A fitted model's guesses.

| compound | symmetry | functional | electron band mass [m_0] |
|---|---|---|---|
| monoclinic C6H14N4O4S | C2/c, No. 15 | ML-r2SCAN+rVV10 | 6 |
| orthorhombic disilicon trioxide (Si2O3) | Immm, No. 71 | ML-r2SCAN+U | 0.9 |
| tetragonal MoTaCrO6 | P4_2nm, No. 102 | ML-r2SCAN+U | 2.7 |
| orthorhombic ordered BeTe0.8S0.2 | Imm2, No. 44 | ML-r2SCAN+rVV10 | 0.4 |
| monoclinic ThPb3K2S6 | C2/m, No. 12 | ML-r2SCAN+rVV10 | 0.6 |
| monoclinic In2Tl6ScK3F18 | Cc, No. 9 | ML-r2SCAN | 1.1 |
| orthorhombic ordered Rb2Se0.5S2.5 | Pmc2_1, No. 26 | ML-r2SCAN+rVV10 | 0.8 |
| IrK3As2 | P1 | ML-r2SCAN | 1.9 |
| VF2 | Pmn21 | ML-r2SCAN+U | 0.6 |
| orthorhombic BiFr2Cl5 | Pnma, No. 62 | ML-r2SCAN | 1.4 |
| Bi2TeS5 | P21/m | ML-r2SCAN+rVV10 | 0.4 |
| CoP2 | Pbca | ML-r2SCAN | 1.4 |
| Mg(ClO3)2·2H2O | P21/c | ML-r2SCAN+rVV10 | 3 |
| triclinic KCsSiSe3 | P-1, No. 2 | ML-r2SCAN+rVV10, without spin-orbit coupling, over all directions | 1.4 |
| triclinic scandium thiophosphate (ScPS4) | P-1, No. 2 | ML-r2SCAN+rVV10 | 1.3 |
| orthorhombic Ga2SiS5 | I222, No. 23 | ML-r2SCAN+rVV10 | 0.5 |
| Tl2PtBrF3 | Amm2 | ML-r2SCAN+rVV10 | 0.7 |
| trigonal Ni2TeO6 | P312, No. 149 | ML-r2SCAN | 2.6 |
| ZnF2 | P42/mnm | ML-r2SCAN | 0.4 |
| Co3InO6 | P21/c | ML-r2SCAN | 2.7 |
| monoclinic K2CsBP2 | C2/c, No. 15 | ML-r2SCAN+rVV10 | 0.7 |
| triclinic Ti2HfN4 | P-1, No. 2 | ML-r2SCAN | 0.7 |
| Cd2Bi2BrClO5 | P-1 | ML-r2SCAN | 0.8 |
| triclinic GaBi4Te7 | P-1, No. 2 | ML-HSE06 + spin-orbit coupling | 0.3 |